Surrogate-model predictions

Calculations on the Li–vacancy complex (Li_{Hf}–V_{Hf}) in monoclinic hafnium oxide (space group P21/c) with ML-HSE06 (remark: shallow levels aren't counted) yield a charge-state transition level (-/3-) referenced to the VBM of 1.92 eV.